# Estimates from a network trained on simulations for real and hypothetical materials (not simulated directly)

We ran ML-r2SCAN+rVV10 with HSE06 band edges on Pnma LaAsTe(001) on P63/mmc MoSe2(0001), fit 2 and found that its valence offset (film less substrate) is 0.93 eV.
We ran ML-DFT-r2SCAN on amorphous Ta-Al-Zr-Ba-O (cation ratio Ta:Al:Zr:Ba = 58:21:14:7) (remark: a learned potential made the glass) and found that its static dielectric constant is 16.1.
When O8SrV4 (C2/m, #12) is calculated with ML-DFT-HSE06, the predicted band gap is 1.68 eV.
When Ba2Fe2LiN3 (P-4m2, #115) is calculated with ML-r2SCAN and HSE06, the static dielectric constant is 18.1.
When crystalline YZrN2 deposited on a-HfO2, interfacial oxygen 2 nm⁻² is calculated with ML-DFT-r2SCAN (remark: a learned potential made the glass), the unrelaxed work of separation is 3.87 J/m².
When Ba3O7V2 (I4/mmm, #139) is calculated with ML-PBEsol+U (remark: without LO-TO splitting), the highest zone-center phonon is 591 cm⁻¹.
We ran ML-DFT-r2SCAN on CuS4SnTl (Imma, #74) and found that its electron effective mass is 0.209 electron masses.
When amorphous Al24.5Si9.2Zr7.9O33.3N25.1 is calculated with ML-r2SCAN+rVV10 (remark: a learned potential made the glass), the density is 3.63 g/cm³.
We ran ML-r2SCAN+rVV10 on the HfTeW (001) surface (P4/nmm, #129) and found that its surface energy is 0.23 J/m².
When the In0.375Ga0.625As0.875Sb0.125/Zn0.375Mg0.625Se0.875Te0.125 heterojunction, (001) orientation, at the in-plane lattice constant of InP is calculated with ML-HSE06+SOC (remark: this method failed a lab check), the hole barrier from the first layer into the second is 1.30 eV.
When Cu4Se5S (Pmmn) is calculated with ML-DFT-HSE06, the predicted band gap is 0.00 eV.
We ran ML-r2SCAN+rVV10 on amorphous Ta70Ti30 oxide (remark: a learned potential made the glass) and found that its Young's modulus is 97 GPa.
We ran ML-DFT-r2SCAN on Li7NaS21Se3Zr16 (P3_1, #144) and found that its shear modulus is 52 GPa.
When LaLi3O12Sb2Ti2 (Pn-3, #201) is calculated with ML-DFT-HSE06, the electronic permittivity is 4.47.
When amorphous Si-Al-O (cation ratio Si:Al = 80:20) is calculated with ML-DFT-r2SCAN (remark: a learned potential made the glass), the predicted gap with tail states is 4.99 eV.
We ran ML-DFT-r2SCAN on the amorphous SiO2/HfO2 interface modified by an oxide layer of 75 at.% Yb and 25 at.% Sm on a cation basis (remark: a learned potential made the glass; this method failed a lab check; the HfO2 is largely crystalline) and found that its threshold shift is -0.323 V.